The numbers that follow are not calculations or measurements: all are machine-learned estimates of what the specified method would give. Some random noise has been added.

Going by ML-estimated r2SCAN, the relaxed separation work (lower of the values for leaving the impurity on the film or on the substrate) for Pd(111) bonded to baddeleyite-type ZrO2(111) with B at 0.87 monolayer coverage in between (remark: not checked against measurements) should be 1.24 J/m².
For a vacant site bordered by one Sn and two In in substitutional positions in Ge (remark: all defects neutral), ML-estimated HSE06 gives the overall binding energy as about 2.8 eV.
The work of adhesion (energy per area to part the interface into relaxed surfaces, leaving the impurity where the energy is lower) for In(101) deposited over 13.6 atoms/nm² of B on YF3(010) (β-YF3 structure) (remark: not checked against measurements), according to ML-estimated r2SCAN, is 0.21 J/m².
For Li at a site normally held by Hf in the first coordination shell of a vacancy on the Hf sublattice in HfO2 (Pca21) (remark: all defects neutral), the ML-estimated HSE06 pairwise binding energy is 0.0 eV.
With the ML-estimated HSE06 functional, the vacancy-dopant cluster binding energy (amount by which the neutral cluster lies below all its isolated neutral parts) for a vacancy with one Bi and two Be on neighbouring lattice sites in Ge works out to 3.33 eV.
Density functional theory with ML-estimated HSE06 puts the interstitial-to-cluster binding energy for an interstitial Fe atom added to a vacancy decorated with one As on adjacent substitutional sites in silicon (remark: all defects neutral) at 3.8 eV.
According to ML-estimated r2SCAN, the segregation energy (minimum dopant energy over interface sites minus its energy within the semiconductor) for the H_i defect sitting between the Nb (bcc) film and the SiGe(110) surface (remark: an idealized interface) equals -1.6 eV.
ML-estimated HSE06 puts the neutral-pair binding energy (positive when the pair is more stable than its separate neutral parts) for an extra Ru atom between lattice sites immediately neighbouring the P vacancy in zinc-blende InP at 2.1 eV.
Applied to substitutional Ga and an extra B atom between lattice sites side by side in Si, ML-estimated HSE06 gives the defect binding energy (pair and separate parts all uncharged, positive means bound) as 1.4 eV.
For reference, the ML-estimated HSE06 pair binding energy (energy of the isolated neutral defects minus that of the neutral pair) for one Al atom in an interstitial position and Re at a site normally held by Zr side by side in monoclinic ZrO2 is 3.9 eV.
The ML-estimated HSE06 result for the interstitial detachment energy (cost of moving the added interstitial far from the cluster, all species neutral) of an extra Hf atom between lattice sites trapped by a vacancy decorated with four Zn on adjacent substitutional sites in silicon is 1.99 eV.
The short answer is that the ML-estimated HSE06 pair binding energy for S substituting for C and the Ti interstitial side by side in C (remark: all defects neutral) is 2.4 eV.
We consider an extra Cr atom between lattice sites and a single Cr interstitial on neighbouring sites in MgO, for which the ML-estimated HSE06 defect binding energy (pair and separate parts all uncharged, positive means bound) is 5.2 eV.
The ML-estimated r2SCAN value of the interfacial work of separation (both surfaces relaxed, impurity retained by the one that binds it more strongly) for the Pd(111)-on-rutile-type OsO2(110) interface carrying an amount of F equivalent to 0.40 ML (remark: not checked against measurements) is about 0.8 J/m2.
Question: For the Au(001)/NiSi(011) (MnP structure) junction incorporating F at 6.0 atoms per nm² (remark: not checked against measurements), what is the film-substrate work of separation (including relaxation, with the impurity remaining on the surface where it is more stable) in ML-estimated r2SCAN? Answer: 0.38 J/m².
The ML-estimated r2SCAN result for the segregation energy (negative when the best interface site is more stable than a site inside the semiconductor) of N at a site normally held by Si at the buried interface of Cd (hcp)-covered Si(110) (remark: an idealized interface) is -2.3 eV.
